Surrogate-model predictions

ML-r²SCAN+rVV10 gives cubic Si(110) covered by cubic TbHg(110) (remark: this method failed a lab check: work of separation) an interface separation energy of 2.6 J/m2.